Compound	Space group	System	Functional	Remark	Result
Ca2PdIr	P2_1/m, no. 11	-	ML-r2SCAN	-	formation enthalpy -0.46 eV per atom
a-SiO2 with a crystalline W3VC4 metal gate	-	-	ML-r2SCAN	a learned potential made the glass	work of separation W_sep without relaxation 0.55 J/m²
C10H30N4ScO6	P-1, no. 2	-	ML-r2SCAN+rVV10	-	valence-band hole effective mass 21.7 m_e
Sc2HfTiIr4 (1 1 0) surface	I4/mmm, no. 139	-	ML-RPBE	-	ΔE_CO* (RPBE) -1.65 eV
LiAl2O4H	I-4m2	-	ML-r2SCAN+U	-	predicted bandgap 6.03 eV
PdSeI2	P-1, no. 2	-	ML-r2SCAN+rVV10	-	valence-band hole effective mass 0.95 m_e
Na4AlSbO6	C2, no. 5	-	ML-HSE06	-	predicted bandgap 5.08 eV
TiSe2 contact to BiOI monolayer	-	-	ML-r2SCAN+rVV10 with HSE06 band edges	this method failed a lab check	n-SBH 0.63 eV
ScS5	Cmcm, no. 63	-	ML-PBEsol	-	room-temperature resistivity 34.8 μΩ-cm
ZrNi2Nb2	P-6m2, no. 187	-	ML-r2SCAN	-	room-temperature resistivity 64 μΩ-cm
Zn4S3Se	Pmm2, no. 25	-	ML-HSE06	-	predicted bandgap 2.98 eV
Ga2TiO5 (1 0 0) surface	Cmc2_1, no. 36	from the bulk band edges	ML-HSE06	-	ionisation energy 7.93 eV
Ti6IrBi2	P-62m	-	ML-r2SCAN	-	formation enthalpy -0.36 eV per atom
ZnxCd1−xS (x = 0.5)/GaAs1−xPx (x = 0.375) heterojunction, (001) orientation, at the in-plane lattice constant of AlP	-	-	ML-HSE06 + spin-orbit coupling	this method failed a lab check	valence band lineup (first layer measured from the second layer) -1.37 eV
InGa2CrS6	C2/c	at 300 K	ML-r2SCAN	-	isotopically pure lattice thermal conductivity 4.0 W m-1 K-1
ScRhSi2	Pnma, no. 62	-	ML-r2SCAN	-	room-temperature resistivity 43.3 μΩ-cm
FeZrCoSi metallic glass (atomic ratio Fe:Zr:Co:Si = 43:16:6:35)	-	-	ML-r2SCAN	a learned potential made the glass; the modulus is about 15% above a fully relaxed glass's	Young's modulus of elasticity 154 GPa
film of cubic GaAs(110) on rhombohedral CuCrO2(1-102)	-	-	ML-r2SCAN+rVV10 with HSE06 band edges	-	valence band lineup (film measured from the substrate) 0.90 eV
Au8ZnSi2	C2/m, no. 12	-	ML-r2SCAN	-	formation enthalpy -0.01 eV per atom
ZrRuGa5	P4/mmm, no. 123	-	ML-r2SCAN	-	Drude plasma energy ħΩ_p 5.18 eV
HfW2/β-Ga2O3(100) interface	-	-	ML-r2SCAN with HSE06 band edges	this method failed a lab check	n-SBH 0.23 eV
Zr3GaMo4	Pmn2_1, no. 31	-	ML-r2SCAN	-	room-temperature resistivity 74 μΩ-cm
Hf(TeO3)2	Pnna, no. 52	-	ML-r2SCAN	without LO-TO splitting	highest-frequency Γ mode without LO–TO splitting 862 cm^-1
amorphous zirconium strontium scandium oxynitride (Sr/(Zr+Sr+Sc) = 0.33, Sc/(Zr+Sr+Sc) = 0.07, N/(N+O) = 0.2)	-	-	ML-r2SCAN+rVV10	a learned potential made the glass	formation energy per atom -3.12 eV per atom
magnesium germanium nitride	Pna2_1, no. 33	-	ML-r2SCAN+rVV10	-	bulk modulus 166 GPa
Ca2PdPtZn (0 1 0) surface	Imm2, no. 44	-	ML-r2SCAN	-	WF 2.50 eV
CaMg3SiN4	I41/a	La on Ca's site, in the growth that favours it most	ML-r2SCAN with HSE06 band edges	further charges may be stable	ΔH_f (E_F = E_VBM + E_g/2) -0.43 eV
LaMg10Al2 (1 1 0) surface	Fmmm, no. 69	-	ML-r2SCAN	-	surface energy σ 0.87 J/m²
Mg16Cr7PN24	Pm	(11-1) surface, from the bulk band edges	ML-r2SCAN	-	ionisation energy 3.61 eV
Sr2La2GaAgPd2	Amm2	(311) surface	ML-r2SCAN	-	WF 2.85 eV
Ba2ZnGaP4N7	I-4, no. 82	-	ML-r2SCAN+rVV10	-	shear modulus 54 GPa
C12H2F8N2	P2_1/c, no. 14	-	ML-HSE06	-	predicted bandgap 3.33 eV